# A fitted model's guesses for possibly hypothetical materials (not calculations)

Ti₂GaC(0001)/ZnTiO₃(0001) interface by ML-r²SCAN+rVV10 with HSE06 band edges (remark: this method failed a lab check) => electron barrier 0.40 eV
hexagonal La(0001)/SnS(100) interface by ML-r²SCAN+rVV10 with HSE06 band edges (remark: this method failed a lab check) => electron barrier 0.18 eV